Machine-learning estimates for possibly hypothetical materials:

[ML-r2SCAN] TiCrSi [Pnma]: plasma frequency = 2.4 eV
[ML-r²SCAN+rVV10] InAsS4 [P-42c], temperature: 300 K: isotopically pure lattice thermal conductivity = 1.8 W/(m K)
[ML-r2SCAN] ZrPd3(110) surface [Pm-3m]: surface energy = 2.0 J/m2
[ML-r2SCAN] amorphous SiO2/HfO2 with an oxide layer of 75% Dy and 25% Y (remark: a learned potential made the glass; this method failed a lab check; the HfO2 is largely crystalline): threshold shift = -0.39 V